Surrogate-model predictions

crystal; symmetry; case; functional; binding energy when E_F lies at the valence band's top [eV]
theta-Al2O3; C2/m; one Ag atom in place of a host Al atom and the Be_Al substitutional defect side by side; estimated HSE06; 0.38